## P6_3/mmc Os (10-10) grown on P4/nmm Ba2OTe (001)
ML-r2SCAN+rVV10 results
remark: this method failed a lab check
work of separation (WoS): 1.28 J/m²

## P6_3/mmc WSe2 (0001) grown on P6_3mc ZnO (0001)B, fit 2
ML-r2SCAN+rVV10 results
remark: this method failed a lab check
work of separation (WoS): 0.62 J/m²

## P6_3/mmc LaSeF (10-10) grown on P4/nmm AgLaOS (001)
ML-r2SCAN+rVV10 results
remark: this method failed a lab check
work of separation (WoS): 0.82 J/m²

## P4_2/nmc ZrO2 (101) grown on F-43m BeSe (111)A, fit 3
ML-r2SCAN+rVV10 results
remark: this method failed a lab check
work of separation (WoS): 1.72 J/m²

## R-3m Sr3V2O8 (0001) grown on C2/c MgGeO3 (010)
ML-r2SCAN+rVV10 results
remark: this method failed a lab check
work of separation (WoS): 0.89 J/m²

## Pnma GdScO3(001) on P-3m1 MgO2H2(0001)
ML-r2SCAN+rVV10 results
remark: this method failed a lab check
work of separation (WoS): 0.78 J/m²

## Cmcm ZrSi (010) grown on Pnma TiB (001)
ML-r2SCAN+rVV10 results
remark: this method failed a lab check
work of separation (WoS): 3.58 J/m²

## Pnnm PtGe2 (110) grown on P6_3/mmc AgAlO2 (10-10)
ML-r2SCAN+rVV10 results
remark: this method failed a lab check
work of separation (WoS): 0.93 J/m²

## Fm-3m Mg2Sn (111) grown on I4_1/amd TiO2 (112)
ML-r2SCAN+rVV10 results
remark: this method failed a lab check
work of separation (WoS): 0.93 J/m²

## I-4 Ni3P (110) grown on F-43m HoNiSb (110)
ML-r2SCAN+rVV10 results
remark: this method failed a lab check
work of separation (WoS): 2.39 J/m²

## Pm-3m SrTiO3(100) on R-3c AlF3(01-12)
ML-r2SCAN+rVV10 results
remark: this method failed a lab check
work of separation (WoS): 0.86 J/m²

## Cmcm YGe (001) grown on P6_3/mmc Ru (0001), fit 2
ML-r2SCAN+rVV10 results
remark: this method failed a lab check
work of separation (WoS): 3.15 J/m²

## Pnnm FeSe2 (101) grown on P6_3/mmc YAgO2 (11-20)
ML-r2SCAN+rVV10 results
remark: this method failed a lab check
work of separation (WoS): 0.72 J/m²

## P3_121 GaAsO4 (0001) grown on R-3 MgPdF6 (0001), fit 2
ML-r2SCAN+rVV10 results
remark: this method failed a lab check
work of separation (WoS): 1.15 J/m²

## R-3m BaTiF6 (01-12) grown on P4_2/mnm SnO2 (100), fit 2
ML-r2SCAN+rVV10 results
remark: this method failed a lab check
work of separation (WoS): 0.79 J/m²

## P42/mnm TaO2(110) on Fd-3m YRh2(111)
ML-r2SCAN+rVV10 results
remark: this method failed a lab check
work of separation (WoS): 2.72 J/m²

## Cmc21 Sr2Nb2O7(010) on P63mc BeO(10-10), fit 2
ML-r2SCAN+rVV10 results
remark: this method failed a lab check
work of separation (WoS): 0.89 J/m²

## Fm-3m YP(100) on I41/a SrWO4(001)
ML-r2SCAN+rVV10 results
remark: this method failed a lab check
work of separation (WoS): 0.88 J/m²

## Fm-3m KCl (110) grown on R-3c Al2O3 (0001)
ML-r2SCAN+rVV10 results
remark: this method failed a lab check
work of separation (WoS): 0.95 J/m²

## I4/mmm Sm2O2Te (103) grown on I4mm Pb2ZrTiO6 (110) [perovskite (100)]
ML-r2SCAN+rVV10 results
remark: this method failed a lab check
work of separation (WoS): 1.78 J/m²

## R-3m Bi(0001) on P213 FeSi(100)
ML-r2SCAN+rVV10 results
remark: this method failed a lab check
work of separation (WoS): 1.50 J/m²

## Cmcm Nb2B3 (010) grown on I4_1/amd Mo2N (101)
ML-r2SCAN+rVV10 results
remark: this method failed a lab check
work of separation (WoS): 5.45 J/m²

## P6_322 Ni3N (0001) grown on Fm-3m LiF (100)
ML-r2SCAN+rVV10 results
remark: this method failed a lab check
work of separation (WoS): 0.42 J/m²

## Im-3m Na (100) grown on Fd-3m SrPd2 (111), fit 4
ML-r2SCAN+rVV10 results
remark: this method failed a lab check
work of separation (WoS): 1.01 J/m²

## F-43m CdS (111)A grown on Cmmm Nb5B6 (010)
ML-r2SCAN+rVV10 results
remark: this method failed a lab check
work of separation (WoS): 2.96 J/m²

## Cmcm SnSe (010) grown on Pnma TiB (101)
ML-r2SCAN+rVV10 results
remark: this method failed a lab check
work of separation (WoS): 2.63 J/m²

## Pmn2_1 WTe2 (001) grown on C2/m AlNbO4 (001)
ML-r2SCAN+rVV10 results
remark: this method failed a lab check
work of separation (WoS): 0.31 J/m²

## Im-3m Nb(110) on P42/mnm MnF2(110)
ML-r2SCAN+rVV10 results
remark: this method failed a lab check
work of separation (WoS): 1.34 J/m²

## Pnnm OsAs2(010) on Pnma CaSnO3(010)
ML-r2SCAN+rVV10 results
remark: this method failed a lab check
work of separation (WoS): 1.33 J/m²

## P4_2/nmc ZrO2 (101) grown on P4/nmm PbBrF (001), fit 2
ML-r2SCAN+rVV10 results
remark: this method failed a lab check
work of separation (WoS): 0.38 J/m²

## Cmcm NiB(110) on F-43m BP(100)
ML-r2SCAN+rVV10 results
remark: this method failed a lab check
work of separation (WoS): 3.07 J/m²

## F-43m ZnSe(110) on C2221 BaNb2O6(001)
ML-r2SCAN+rVV10 results
remark: this method failed a lab check
work of separation (WoS): 0.56 J/m²